Estimates, from a fitted model

For each compound: ML-estimated rigidity [GPa]; ML-estimated Young modulus [GPa]; ML-estimated total thermal conductivity [W/(m K)]; ML-estimated average volume per atom [Å³/atom]
Ba₄Ti₅Ge₄O₂₂ = 54, 143, 1.90, 13.4
SrSnF6 = 16.1, 38.8, 2.65, 17.2
LuPdSn = 49.3, 130, 16.8, 21
Y2Nb2NiP2O14 = 57, 150, 2.07, 12.3
Ni₄Sb₅.₃Sn₆.₇ = 40.7, 107, 32.3, 22
Ti₃Ni₈B₁₂ = 136, 346, 23.6, 8.6
GdSbS4 = 22.5, 55, 1.34, 23
Rb5SnSb3 (P21/c) = 7.0, 18.0, 0.66, 42